These calculated values have been blurred a little, so none is exact.

Here the transition level ε(+5/+3) measured down from the CBM for N on O's site next to Ti on Hf's site in monoclinic HfO2 (P21/c) (remark: the host may rearrange around N_O–Ti_Hf(+5)) is given by approximate HSE06 as about 5.45 eV.
As for a Mo substitutional on In adjacent to a N substitutional on O in bixbyite indium oxide (remark: the host may rearrange around Mo_In–N_O(+4)), the transition level ε(+4/+2) measured down from the CBM with approximate HSE06 comes out at 2.15 eV.
[approximate HSE06] The transition level ε(+1/0) measured down from the CBM for a Sc substitutional on Hf adjacent to a Ta substitutional on Hf in monoclinic HZO (Pc, no. 7, ordered alloy) is 5.22 eV.
Approximate HSE06 puts the transition level ε(+2/+1) measured down from the CBM for a N substitutional on O adjacent to a Si substitutional on Ga in beta-gallium oxide (C2/m, no. 12) at about 3.4 eV.
Within the approximate HSE06 approximation, the transition level ε(-1/-3) measured down from the CBM for Si on Hf's site next to interstitial F in monoclinic HfO2 (P21/c) (remark: some electrons of Si_Hf–F_i(-3) may be the host's own; Si_Hf–F_i can rearrange into a lower defect) takes the value 0.52 eV.
Entry for a F substitutional on O adjacent to interstitial F in monoclinic IGZO (P2/m, no. 10, ordered alloy): approximate HSE06 transition level ε(+1/0) measured down from the CBM = about 1.9 eV.
Result for a F substitutional on O adjacent to a vacancy on the O sublattice in monoclinic zirconia (P2₁/c, no. 14), approximate HSE06 level, transition level ε(0/-1) measured down from the CBM: about 0.4 eV.
Applied to N on O's site next to Sr on Hf's site in HfO2 (Pca21) (remark: the host may rearrange around N_O–Sr_Hf(+3)), approximate HSE06 gives the transition level ε(+3/+2) measured down from the CBM as about 4.25 eV.
Question: For Mg on B's site next to Mg on B's site in h-BN (P63/mmc) (remark: Mg_B–Mg_B(+2) can rearrange into a lower defect; the host may rearrange around Mg_B–Mg_B(+2); the host may rearrange around Mg_B–Mg_B(+1); Mg_B–Mg_B can rearrange into a lower defect), what is the transition level ε(+2/+1) measured down from the CBM in approximate HSE06? Answer: 5.11 eV.
Note on Mg on Zr's site next to Si on Zr's site in monoclinic ZrO2 (P21/c) (remark: the host may rearrange around Mg_Zr–Si_Zr(+1); a lower state of Mg_Zr–Si_Zr(+1) may be missing; the host may rearrange around Mg_Zr–Si_Zr(0)): transition level ε(+1/0) measured down from the CBM with approximate HSE06 is 4.0 eV.
With approximate HSE06, the transition level ε(0/-2) measured down from the CBM for a F substitutional on O adjacent to a La substitutional on Hf in zircon-type hafnium silicate (remark: the host may rearrange around F_O–La_Hf(-2)) is 1.43 eV.
The entry for O on C's site next to Ti on Si's site in 4H-SiC (P63mc) records the approximate HSE06 transition level ε(0/-1) measured down from the CBM as about 0.75 eV.
Turning to a Ca substitutional on Al adjacent to a F substitutional on O in α-alumina, the approximate HSE06 transition level ε(+1/0) measured down from the CBM amounts to 7.5 eV.
Approximate HSE06 | a Be substitutional on B adjacent to a Be substitutional on B in h-boron nitride (P6₃/mmc, no. 194) | transition level ε(-1/-2) measured down from the CBM | about 3.49 eV
The entry for Sn at a substitutional site adjacent to interstitial H in cubic diamond (carbon) records the approximate HSE06 transition level ε(0/-1) measured down from the CBM as about 1.68 eV.
The entry for a Si substitutional on Ga adjacent to antisite Zn on the Ga sublattice in monoclinic IGZO (P2/m, no. 10, ordered alloy) records the approximate HSE06 transition level ε(+1/0) measured down from the CBM as about 2.36 eV.
The approximate HSE06 functional places the transition level ε(+1/0) measured down from the CBM for Ti on Hf's site in HfZrO4 (Pc, an ordered alloy) at 5.2 eV.
